Estimated by a model fitted to DFT

Calculations on the NbB₂(101̄1)/AlTaO₄(010) interface with estimated r2SCAN+rVV10 (remark: this method failed a lab check: work of separation) yield a work of separation (WoS) of 1.2 J/m2. Calculations on the PmPo(100)/TaN(112̄0) (P6̄2m) interface with estimated r2SCAN+rVV10 yield a work of separation (WoS) of 1.8 J/m2. With estimated r2SCAN+rVV10, we obtain for the Ni₃Ge(110)/Bi₄Si₃O₁₂(100) interface (remark: this method failed a lab check: work of separation) a work of separation (WoS) of 1.6 J/m2. With estimated r2SCAN+rVV10, we obtain for the PbSe(100)/OsAl₂(001) interface a work of separation (WoS) of 1.4 J/m2. Calculations on Pnma TiSi(110) on Pm-3m MgAg(110) with estimated r2SCAN+rVV10 yield a work of separation (WoS) of 1.8 J/m2. Calculations on the NbO(110)/ThRh₃(100) interface with estimated r2SCAN+rVV10 yield a work of separation (WoS) of 3.7 J/m2. With estimated r2SCAN+rVV10, we obtain for the NdCd(100)/Ba₂In₂O₅(100) interface (remark: this method failed a lab check: work of separation) a work of separation (WoS) of 4.3 J/m2. Calculations on P6/mmm NdGa2(0001) on I-42d AgAlTe2(110) with estimated r2SCAN+rVV10 (remark: this method failed a lab check: work of separation) yield a work of separation (WoS) of 1.7 J/m2.